Estimates for ideal, clean interfaces

| crystal | functional | W$_{sep}$ [J/m^2] |
|---|---|---|
| P63/mmc Cd(10-11) on Im-3m Fe(110) | ML-r²SCAN+rVV10 | 2.71 |
| trigonal GeO$_{2}$(10-11) grown on orthorhombic CrSBr(001) | ML-r²SCAN+rVV10 | 0.25 |
| rhombohedral LiPb(11-20) grown on face-centered cubic Al(111) | ML-r²SCAN+rVV10 | 1.09 |
| Pnma Sb2Se3(101) on P-4m2 InGaP2(100) [zincblende (110)] | ML-r²SCAN+rVV10 | 0.7 |